Predictions of a model fitted to DFT for possibly hypothetical materials.

bilayer BiSbTe3 by ML-r2SCAN+rVV10 (remark: this method failed a lab check) -> interlayer separation energy 0.308 J/m2
CdTe (110) covered by SnO (001) by ML-r2SCAN+rVV10 (remark: this method failed a lab check) -> work of interfacial separation 0.21 J/m2
Sc4CSe3 (C2/c, #15) by ML-r2SCAN (remark: without LO-TO splitting) -> highest optical phonon frequency at Γ 515 cm-1
Ba2Al3GaPo4O16 (P-3), (10-10) surface, from the bulk band edges by ML-r2SCAN -> ionisation energy 6.27 eV
ZnCu2GeSe4 (I-42m, #121), Ge_Cu, in the growth regime where the defect forms most readily by ML-r2SCAN with HSE06 band edges (remark: further charges may be stable) -> formation energy (E_F = E_g/2) 1.61 eV
Ir (001) on rock salt-type LiF (110) by ML-r2SCAN+rVV10 with HSE06 band edges -> Schottky barrier to the conduction band 6.36 eV
Rh2Ru (I4/mmm, #139), (103) slab by ML-RPBE -> ΔE_ads(CO) at the RPBE level -1.74 eV
Pd (001) on W5Si3-type Mo5Si3 (101) by ML-r2SCAN+rVV10 (remark: this method failed a lab check) -> work of separation (WoS) 4.50 J/m2
GaAuCu2 (Pmmn, #59) by ML-HSE06 -> estimated E_g 0.00 eV
Tl(0001) on SrSnO3(001) (orthorhombic perovskite structure) by ML-r2SCAN+rVV10 with HSE06 band edges -> Schottky barrier to the conduction band 0.29 eV
Cd (0001) on Sr-terminated orthorhombic perovskite-type SrHfO3 (010) by ML-r2SCAN+rVV10 with HSE06 band edges -> Schottky barrier to the conduction band 2.66 eV
C2/m As2Te3(001) on R-3m KLaTe2(10-11) by ML-r2SCAN+rVV10 (remark: this method failed a lab check) -> work of interfacial separation 0.31 J/m2
InPt15Mg4 (P4/mmm, #123), (221) slab by ML-RPBE -> adsorption energy of atomic hydrogen at the GGA-RPBE level -0.50 eV
CsNdP4O12 (P21/c) by ML-r2SCAN -> r2SCAN electronic dielectric constant 2.61
Cu3Pd4La2 (C2/m, #12), (20-1) slab by ML-r2SCAN -> energy of hydrogen adsorption with the regularized-restored SCAN (r²SCAN) functional -0.61 eV
Mn2La2SiB5 (P3m1, #156) by ML-r2SCAN -> bulk modulus K 114 GPa